| crystal | space group | case | method | remark | result |
|---|---|---|---|---|---|
| strontium bromide fluoride(001) slab | P4/nmm, #129 | from the bulk band edges | ML-r²SCAN | - | ionization potential 7.7 eV |
| Ba2Al2SiO7 | P2_1, #4 | - | ML-r²SCAN | - | mean lattice thermal conductivity with one isotope of each element at 300 K by the Boltzmann equation in r2SCAN 4 W/(m K) |
| 1L-arsenene on a copper(100) electrode | - | - | ML-r2SCAN+rVV10 | - | unrelaxed work of separation 1.2 J/m² |
| Mn2RuO6(210) slab | P4_2/mnm, #136 | - | ML-r²SCAN | - | work function 6.2 eV |
| Si2Sc | Pnma, #62 | Sc–Si exchange defect, charge: 0 | ML-r²SCAN | - | energy to exchange two nearby atoms 2.7 eV |
| ScMn2SiP | Cmcm, #63 | - | ML-HSE | - | estimated band gap 0.0 eV |
| amorphous Sb86Al14 oxide | - | - | ML-r²SCAN | a learned potential made the glass | formation energy -1.9 eV/atom |
| ZrRu5Al4(221) slab | P4/mmm, #123 | - | ML-r²SCAN | - | work function 4.4 eV |
| La3YC4(111) slab | C2/m, #12 | - | ML-r2SCAN+rVV10 | - | work function 2.6 eV |
| ZrPt2Si2 | I4/mmm, #139 | - | ML-r²SCAN | - | plasma frequency 4.9 eV |
| amorphous Ge24Ta11S50Te15 | - | - | ML-r2SCAN with HSE06's shift | a learned potential made the glass; this method failed a lab check | estimated Tauc gap 1.3 eV |
| Zr12As13 | P1 | - | ML-r²SCAN | - | bulk modulus 113 GPa |
| Sn3Sb2Se9 | I2_12_12_1, #24 | - | ML-r2SCAN+rVV10 | - | formation energy -0.3 eV per atom |
| NH4Au11O16(OH)2 | C2/c, #15 | - | ML-HSE | - | estimated band gap 2.1 eV |
| TiB on Si(001), with segregated S | - | - | ML-r²SCAN | - | interface energy 1.0 J/m² |
| La3Ti2N5 | I4/mmm | - | ML-r²SCAN | - | bulk modulus 150 GPa |
| gallium nitride with an a-Er2Ta2O9 overlayer | - | - | ML-r2SCAN with hybrid band edges | a learned potential made the glass; this method failed a lab check; 4f levels left out | electron barrier 1.6 eV |
| LiMg2Al2VO8 | Imm2 | - | ML-r2SCAN+U | - | hole mass 3 m_e |
| Nb3Ga2CoO12 | I4_1/a, #88 | - | ML-r2SCAN, quasi-harmonic to first order | - | mean linear thermal expansion at 300 K by r2SCAN 6 10⁻⁶/K |
| melt-quenched amorphous Zr0.71La0.18Si0.08Al0.03O0.76N0.76 | - | - | ML-r2SCAN with HSE06's shift | a learned potential made the glass; this method failed a lab check | estimated Tauc gap 3.1 eV |
| KNaV2O6 | C2/c, #15 | - | ML-r²SCAN | - | mean electron effective mass 8 electron masses |
| InGaAs2(110)–Sr5Ge3 interface | - | - | ML-r2SCAN with HSE06 band edges | this method failed a lab check | electron barrier -0.1 eV |
| β-Al1.25Ga0.75O3/β-Al0.75In0.25GaO3 on β-In0.25Ga1.75O3(001) | - | - | an ML model of a dielectric-dependent hybrid + spin-orbit coupling | this method failed a lab check | hole barrier from the first layer into the second -0.1 eV |
| calcium scandium oxide | Cmcm, #63 | - | ML-r2SCAN+rVV10, averaged at 300 K | - | mean hole mass 2.3 mₑ |